Surrogate-model predictions

film of LaSn<sub>3</sub> (100) on TaSe<sub>3</sub> (10-2)
functional: ML-predicted r2SCAN+rVV10
work of separation (WoS): 1.3 J/m²

P63/mmc PtSb(10-10) on P42/mnm GeO2(110)
functional: ML-predicted r2SCAN+rVV10
remark: this method failed a lab check: work of separation
work of separation (WoS): 0.5 J/m²

film of Ta<sub>2</sub>Ni (110) on Ba<sub>2</sub>SnO<sub>4</sub> (001)
functional: ML-predicted r2SCAN+rVV10
remark: this method failed a lab check: work of separation
work of separation (WoS): 2 J/m²

film of Cr<sub>5</sub>B<sub>3</sub> (001) on Ru (10-10)
functional: ML-predicted r2SCAN+rVV10
work of separation (WoS): 6.3 J/m²

Pnma Cr3C(011) on Pnma Ir2Si(010)
functional: ML-predicted r2SCAN+rVV10
work of separation (WoS): 5.1 J/m²

film of Ta<sub>2</sub>C (0001) on Gd<sub>2</sub>BiO<sub>2</sub> (001)
functional: ML-predicted r2SCAN+rVV10
work of separation (WoS): 3.1 J/m²

Fm-3m ScS(100) on P63/mcm Hf5Si3(10-10)
functional: ML-predicted r2SCAN+rVV10
work of separation (WoS): 2.2 J/m²

film of CaCrO<sub>4</sub> (100) on LiO (10-10)
functional: ML-predicted r2SCAN+rVV10
work of separation (WoS): 0.4 J/m²

P-6m2 MoP(0001) on Fd-3m TiW(100) [bcc (100)]
functional: ML-predicted r2SCAN+rVV10
work of separation (WoS): 5 J/m²

R-3m MoB2(10-14) on P-3m1 CaI2(0001)
functional: ML-predicted r2SCAN+rVV10
remark: this method failed a lab check: work of separation
work of separation (WoS): 0.4 J/m²

film of MoP (10-10) on HfPdSn (100)
functional: ML-predicted r2SCAN+rVV10
remark: this method failed a lab check: work of separation
work of separation (WoS): 2.5 J/m²

Pna21 CdP2(100) on Pnma CaTiO3(001)
functional: ML-predicted r2SCAN+rVV10
work of separation (WoS): 0.8 J/m²